Hf7 Mn7 O32 P2 (No. 62) was studied in ML-HSE, where its estimated band gap equals 2.22 eV. C<sub>30</sub>H<sub>32</sub>Cl<sub>2</sub>Cu<sub>2</sub>N<sub>6</sub>O<sub>2</sub>S<sub>2</sub> (No. 12) was studied in ML-HSE, where its estimated band gap equals 2.91 eV. Cs1 Na5 Sb2 (No. 71) was studied in ML-HSE, where its estimated band gap equals 0.62 eV. Within ML-HSE, Ag2 Cs1 Sc3 Te6 (No. 1) is found to have an estimated band gap of 1.06 eV. Within ML-HSE, Be1 Li2 Mn1 P2 S4 Se4 (No. 82) is found to have an estimated band gap of 2.94 eV. Mn2Zn2OF6 (P63mc) was studied in ML-HSE, where its estimated band gap equals 3.39 eV. Within ML-G0W0 with spin-orbit coupling, Cd5 O4 Se1 (No. 160) is found to have an estimated band gap of 0.49 eV. Within ML-HSE, C5 Ni3 Zr3 (No. 194) is found to have an estimated band gap of 0.00 eV. Ba1 Mn2 O9 P2 (No. 62) was studied in ML-HSE, where its estimated band gap equals 2.42 eV. K7O2Cl3 (I4/mmm) was studied in ML-HSE, where its estimated band gap equals 2.24 eV. B6 Ba6 Cr1 N1 O18 (No. 148) was studied in ML-HSE, where its estimated band gap equals 3.06 eV. Within ML-G0W0 with spin-orbit coupling, Er3 Fe5 O21 W3 (No. 146) (remark: 4f levels left out) is found to have an estimated band gap of 2.85 eV. Within ML-HSE, Co3AsO6 (R3) is found to have an estimated band gap of 3.55 eV. Within ML-HSE, Hg5 Se4 Te1 (No. 156) is found to have an estimated band gap of 0.00 eV. Within an ML model of an optimally tuned hybrid with spin-orbit coupling, K1 Lu1 Sn1 Te3 (No. 63) is found to have an estimated band gap of 1.22 eV. Al1 In1 Te3 (No. 9) was studied in ML-evGW0, where its estimated band gap equals 1.98 eV.